Machine-learning estimates, not calculations

formula & symmetry & system & functional & result \\
\hline
bixbyite diindium trioxide & Ia-3 & O-site As neighboring In-site Zr & ML-predicted HSE06 & E_b (As_O^- + Zr_In^+ → (As_O–Zr_In)^0, positive = bound) 0.46 eV \\
rhombohedral perovskite lanthanum aluminium oxide & - & La-site Ca neighboring Al-site Ti & ML-HSE06 & E_b (neutral pair from neutral constituents, positive = bound) 4.01 eV \\
4H-carborundum & - & Si-site Bi neighboring a Si vacancy defect & ML-predicted HSE06 & E_b (neutral pair from neutral constituents, positive = bound) 2.5 eV \\
monoclinic ZrO2 & P21/c & vacancy of O next to interstitial Ni & estimated HSE06 & E_b (Vac_O^2+ + Ni_i^0 → (Vac_O–Ni_i)^2+, positive = bound) 0.99 eV \\
c-boron nitride & - & N-site C neighboring an interstitial Mn atom & ML-HSE06 & E_b (Fermi level at the valence band maximum, positive = bound) 2.34 eV \\
cubic yttrium sesquioxide & - & O-site C neighboring an interstitial N atom & ML-HSE06 & E_b (neutral pair from neutral constituents, positive = bound) 3.74 eV \\
A-lanthanum sesquioxide & - & La-site In neighboring O-site N & ML-estimated HSE06 & E_b (In_La^0 + N_O^- → (In_La–N_O)^-, positive = bound) 0.32 eV \\
sinoite (disilicon dinitride oxide) & - & O-site F neighboring N-site S & ML-HSE06 & E_b (F_O^- + S_N^+ → (F_O–S_N)^0, positive = bound) 1.44 eV \\
aluminium nitride & - & N-site As neighboring an interstitial Ni atom & ML-predicted HSE06 & E_b (As_N^+ + Ni_i^2+ → (As_N–Ni_i)^3+, positive = bound) -0.33 eV \\
baddeleyite-type hafnium(IV) oxide & - & interstitial H atom neighboring a Hf self-interstitial & estimated HSE06 & E_b (H_i^+ + Hf_i^2+ → (H_i–Hf_i)^3+, positive = bound) 0.97 eV \\
cubic Sc2O3 & Ia-3 & vacancy of Sc next to interstitial Fe & estimated HSE06 & E_b (Vac_Sc^3- + Fe_i^2+ → (Vac_Sc–Fe_i)^-, positive = bound) 3.57 eV \\
HfZrO4 & Pc & Re on Hf's site next to interstitial C, an ordered alloy & ML-estimated HSE06 & E_b (Re_Hf^2- + C_i^2- → (Re_Hf–C_i)^4-, positive = bound) 0.58 eV \\
monoclinic gallium sesquioxide & - & Ga-site Y neighboring an interstitial Li atom & ML-estimated HSE06 & E_b (Y_Ga^0 + Li_i^+ → (Y_Ga–Li_i)^+, positive = bound) 0.07 eV \\
β-trisilicon tetranitride & - & Si-site Al neighboring Si-site La & ML-estimated HSE06 & E_b (Al_Si^0 + La_Si^0 → (Al_Si–La_Si)^0, positive = bound) 0.77 eV \\
anatase (titanium(IV) oxide) & - & interstitial H atom neighboring an interstitial N atom & estimated HSE06 & E_b (H_i^+ + N_i^5+ → (H_i–N_i)^6+, positive = bound) -0.25 eV \\
α-quartz silicon(IV) oxide & P3221 & interstitial Cu atom neighboring an O self-interstitial & estimated HSE06 & E_b (Cu_i^- + O_i^2- → (Cu_i–O_i)^3-, positive = bound) -0.59 eV \\